Estimated by a model fitted to DFT

1. cubic Y₂O₃ in Ia3̄, no. 206, Ca(Y)–Ga(Y) complex: estimated hybrid DFT (HSE06) binding energy (positive if they attract) (Fermi level at mid-gap) 0.16 eV